Estimates for ideal, clean interfaces

We ran ML-predicted r2SCAN+rVV10 on cubic KTaO3 (110) deposited on cubic C (110) and found that its work of separation (WoS) is 1.32 J m⁻².